Estimated by a model fitted to DFT

[ML-predicted DFT-HSE06] InGaZnO4 (space group P2/m), B on In's site next to Y on Ga's site, an ordered alloy: complex binding energy (energy cost of separating the pair) for B_In^{1+} + Y_Ga^{1+} → (B_In-Y_Ga)^{2+} = 0.62 eV
[ML-estimated DFT-HSE06] 2H-molybdenum disulfide (space group P63/mmc, No. 194), Se_S–Cu_i pair: complex binding energy (energy cost of separating the pair) for E_F at the CBM = 0.02 eV
[ML-estimated DFT-HSE06] HZO (HfZrO4) (space group Pc, No. 7), Ba_Zr–P_Zr pair, an ordered alloy: complex binding energy (energy cost of separating the pair) for E_F at midgap = 1.25 eV
[surrogate DFT-HSE06] zinc-blende gallium arsenide (space group F-43m, No. 216), As_Ga–Y_Ga pair: complex binding energy (energy cost of separating the pair) for neutral pair from neutral constituents = 0.2 eV
[ML-predicted DFT-r2SCAN] bixbyite indium oxide, diffusion of indium-site nickel via indium vacancies, +4 charge state: migration barrier = 2.84 eV
[ML-predicted DFT-HSE06] cubic scandium oxide (space group Ia-3, No. 206), Al_Sc–Ni_i pair (remark: shallow levels aren't counted): (0/1+) defect level above the top of the valence band = 3.51 eV
[estimated DFT-HSE06] zinc-blende gallium phosphide, O_P–O_i pair: complex binding energy (energy cost of separating the pair) for E_F at midgap = 0.86 eV
[surrogate DFT-HSE06] diamond cubic silicon, interstitial vanadium next to interstitial vanadium: complex binding energy (energy cost of separating the pair) for E_F at the VBM = -0.17 eV
[surrogate DFT-HSE06] cuprite (cuprous oxide), Cl_O–Si_Cu pair (remark: shallow levels aren't counted): (0/1+) defect level above the top of the valence band = 0.42 eV
[ML-DFT-HSE06] monoclinic hafnium oxide (space group P21/c, No. 14), B_Hf–P_Hf pair (remark: shallow levels aren't counted): (4-/2-) defect level above the top of the valence band = 5.24 eV
[ML-estimated DFT-HSE06] monoclinic gallium oxide, B_Ga–Mo_Ga pair: complex binding energy (energy cost of separating the pair) for B_Ga^{0} + Mo_Ga^{1+} → (B_Ga-Mo_Ga)^{1+} = 0.22 eV
[ML-predicted DFT-HSE06] anatase titanium dioxide, In_i migration, +1 charge state: migration barrier = 0.92 eV